| Compound | Functional | Electron barrier [eV] |
|---|---|---|
| rutile-type SnO2(101) covered by Pt(111) | ML-r2SCAN+rVV10 with HSE06 band edges | 0.47 |
| lithiophosphate-type Li3PO4(110) covered by Pd(111) | ML-r2SCAN+rVV10 with HSE06 band edges | 5.18 |
| Pt3Sn(111) on ZnWO4(010) (wolframite structure) | ML-r2SCAN+rVV10 with HSE06 band edges | 0.99 |
| valentinite-type Sb2O3(100) covered by CuZn(110) | ML-r2SCAN+rVV10 with HSE06 band edges | 1.25 |
| antifluorite-type Li2O(111) covered by Co(0001) | ML-r2SCAN+rVV10 with HSE06 band edges | 5.21 |
| β-YF3-type YF3(111) covered by Pb(001) | ML-r2SCAN+rVV10 with HSE06 band edges | 4.05 |
| rock salt-type LiCl(110) covered by Cu3Au(111) | ML-r2SCAN+rVV10 with HSE06 band edges | 4.08 |
| calcite-type MgCO3(10−14) covered by In(101) | ML-r2SCAN+rVV10 with HSE06 band edges | 2.35 |